{"compound": "CdTe/Hg₀.₂₅Cd₀.₆₂₅Mg₀.₁₂₅Te heterojunction on Hg₀.₃₇₅Cd₀.₆₂₅Te(001)", "method": "ML-HSE06 with spin–orbit coupling", "remark": "this method failed a lab check", "E_v(CdTe) - E_v(Hg₀.₂₅Cd₀.₆₂₅Mg₀.₁₂₅Te) [eV]": -0.07}
{"compound": "1L-SnS₂ on a Ni (100) electrode", "method": "ML-r2SCAN+rVV10", "energy per unit area to separate the interface into unrelaxed slabs [J/m²]": 5.74}
{"compound": "(010)-oriented CsIr₂Zn₂ surface", "space_group": "#70", "method": "ML-r2SCAN+rVV10", "surface energy σ [J/m²]": 0.45}
{"compound": "CuAlTeSe", "space_group": "#24", "system": "evaluated at temperature T = 300 K", "method": "ML-r²SCAN", "lattice thermal conductivity without isotope scattering [W/(m K)]": 5.5}